Machine-learning estimates, not calculations

estimated hybrid DFT (HSE06) predicts that a Na substitutional on Si next to a Ga substitutional on N (Na_Si–Ga_N) in orthorhombic disilicon dinitride oxide (Cmc2₁) has an association energy (positive means attraction) for (Ga_N-Na_Si)⁰ from Ga_N⁺ + Na_Si⁻ of 4.56 eV.
ML-estimated hybrid DFT (HSE06) gives an Y substitutional on Ga next to a Li substitutional on Ga (Y_Ga–Li_Ga) in β-gallium oxide (C2/m) (remark: shallow levels aren't counted) a trap level Et − Ev (+/0) of 1 eV.
ML-estimated hybrid DFT (HSE06) gives C on Si's site next to K on Si's site in zinc-blende SiGe (F-43m) (an ordered alloy) an association energy (positive means attraction) for (C_Si-K_Si)²⁻ from C_Si⁰ + K_Si²⁻ of 0.75 eV.
ML-hybrid DFT (HSE06) gives a vacant Ga site next to a S substitutional on O (Vac_Ga–S_O) in monoclinic IGZO (P2/m) (an ordered alloy) an association energy (positive means attraction) for (S_O-Vac_Ga)²⁺ from S_O²⁺ + Vac_Ga⁰ of 4.97 eV.
estimated hybrid DFT (HSE06) gives a C antisite on the Si site next to a Bi substitutional on C (C_Si–Bi_C) in zinc-blende silicon carbide an association energy (positive means attraction) for (Bi_C-C_Si)²⁺ from Bi_C²⁺ + C_Si⁰ of 1.87 eV.
estimated hybrid DFT (HSE06) predicts that N at an interstitial site next to a Sn substitutional on Hf (Nᵢ–Sn_Hf) in monoclinic hafnium oxide (P2₁/c) has an association energy (positive means attraction) for neutral defects of 0.17 eV.
ML-estimated DFT (r2SCAN) predicts that Ca migration by the interstitial mechanism in Y3Al5O12 (Ia-3d) (garnet, charge +2) has a migration barrier of 1.12 eV.
ML-hybrid DFT (HSE06) gives As on C's site next to interstitial Cu in C (Fd-3m) an association energy (positive means attraction) for (As_C-Cuᵢ)⁺ from As_C⁺ + Cuᵢ⁰ of 0.18 eV.
ML-estimated hybrid DFT (HSE06) predicts that a Si substitutional on O next to a F substitutional on O (Si_O–F_O) in rutile tin dioxide (P4₂/mnm) has an association energy (positive means attraction) for (F_O-Si_O)⁷⁺ from F_O⁺ + Si_O⁶⁺ of -1.45 eV.
surrogate hybrid DFT (HSE06) predicts that a S substitutional on N next to a Mn substitutional on Al (S_N–Mn_Al) in wurtzite aluminum nitride has an association energy (positive means attraction) for (Mn_Al-S_N)⁰ from Mn_Al⁻ + S_N⁺ of 1.03 eV.
ML-predicted hybrid DFT (HSE06) predicts that Na at an interstitial site next to a N substitutional on F (Naᵢ–N_F) in cubic calcium fluoride (Fm3̄m) has an association energy (positive means attraction) for (N_F-Naᵢ)⁰ from N_F⁻ + Naᵢ⁺ of 0.92 eV.
ML-predicted hybrid DFT (HSE06) gives Ni at an interstitial site next to a P antisite on the In site (Niᵢ–P_In) in zinc-blende indium phosphide an association energy (positive means attraction) for (P_In-Niᵢ)²⁺ from P_In²⁺ + Niᵢ⁰ of 0.33 eV.
ML-hybrid DFT (HSE06) gives a Sc substitutional on Hf next to a Cd substitutional on Zr (Sc_Hf–Cd_Zr) in monoclinic ordered Hf₀.₅Zr₀.₅O₂ (Pc) (an ordered alloy) an association energy (positive means attraction) for (Cd_Zr-Sc_Hf)³⁻ from Cd_Zr²⁻ + Sc_Hf⁻ of -0.22 eV.
ML-predicted hybrid DFT (HSE06) predicts that F hopping between interstitial positions in hexagonal tungsten diselenide (P6₃/mmc) (bulk 2H, +1 charge state) has a migration barrier of 1.78 eV.
surrogate hybrid DFT (HSE06) gives the Ga self-interstitial next to a vacant N site (Gaᵢ–Vac_N) in wurtzite gallium nitride (remark: shallow levels aren't counted) a trap level Et − Ev (2+/+) of 2.4 eV.
estimated hybrid DFT (HSE06) predicts that a Re substitutional on Zr next to a Ca substitutional on Zr (Re_Zr–Ca_Zr) in monoclinic zirconia (P2₁/c) has an association energy (positive means attraction) for neutral defects of 4.98 eV.
estimated hybrid DFT (HSE06) gives a Sr substitutional on Al next to a F substitutional on O (Sr_Al–F_O) in alpha-alumina an association energy (positive means attraction) for (F_O-Sr_Al)²⁻ from F_O⁻ + Sr_Al⁻ of 0.94 eV.
surrogate hybrid DFT (HSE06) gives S hopping between interstitial positions in cubic gallium phosphide (F4̄3m) (zinc-blende, -2 charge state) a migration barrier of 1.18 eV.
estimated DFT (r2SCAN) predicts that Sc migration by the interstitial mechanism in TiO2 (P42/mnm) (rutile, charge +3) has a migration barrier of 1 eV.
ML-predicted DFT (r2SCAN) gives diffusion of In-site W via In vacancies in cubic indium oxide (Ia3̄) (bixbyite, -3 charge state) a migration barrier of 2.95 eV.
estimated hybrid DFT (HSE06) predicts that a Ni substitutional on La next to a N substitutional on O (Ni_La–N_O) in rhombohedral perovskite lanthanum aluminate has an association energy (positive means attraction) for neutral defects of 1.36 eV.
surrogate hybrid DFT (HSE06) gives Hf on Be's site next to Hf on Be's site in wurtzite BeO (P63mc) (remark: shallow levels aren't counted) a trap level Et − Ev (4+/2+) of 4.92 eV.
ML-predicted hybrid DFT (HSE06) gives interstitial Co next to interstitial Ni in diamond cubic Si (Fd-3m) an association energy (positive means attraction) for EF = Ev + Eg/2 of 0.11 eV.
surrogate hybrid DFT (HSE06) gives In on Zn's site next to N on S's site in zinc-blende ZnS (F-43m) an association energy (positive means attraction) for (In_Zn-N_S)⁰ from In_Zn⁺ + N_S⁻ of 0.88 eV.